Estimates from a network trained on simulations for real and hypothetical materials (not calculations).

With ML-r²SCAN, we obtain for Ta5AlP4Ru6W5 (Immm) a plasma frequency of 2.96 eV.
Calculations on LaMg4In2 (Pnnm) with ML-r²SCAN yield an estimated band gap of 0.00 eV.
Calculations on Fe replacing Nb in KNb3O8 (potassium triniobate) (Cmcm) with ML-HSE06 (remark: further charges may be stable) yield a transition level above valence band (+1/0) of 0.78 eV.
With ML-r2SCANh, we obtain for Ba2Ta2S7 (C2/m) an estimated band gap of 3.08 eV.
Calculations on Nd2WNi6 (Fm-3m) with ML-r²SCAN yield a shear modulus of 43.8 GPa.
With ML-GW (G₀W₀@r2SCAN), we obtain for CsCrGeSeS3 (R-3) an estimated band gap of 2.76 eV.
Calculations on the H vacancy in RbOH (rubidium hydroxide) (Pnma) with ML-HSE06 (remark: further charges may be stable) yield a transition level above valence band (0/-1) of 2.76 eV.
Calculations on Ba2SrB6O12 (R-3c) with ML-r²SCAN yield an electronic permittivity of 2.65.
With ML-PBEsol+U, we obtain for ZnSc2GeO6 (P-1) an electronic permittivity of 4.23.
Calculations on amorphous Sb75La18Ti7 oxynitride with 20% N with ML-r²SCAN (remark: a learned potential made the glass) yield an estimated gap with tail states of 2.28 eV.
Calculations on KCu2MoCl8 (P-1) with ML-r2SCAN+U+rVV10 yield an estimated band gap of 0.55 eV.
Calculations on AgIrTe2 (R-3m) with ML-G0W0 with spin-orbit coupling yield an estimated band gap of 0.65 eV.